Within ML-r2SCAN+rVV10, TiC (Fm-3m) is found to have a modulus of rigidity of 200 GPa.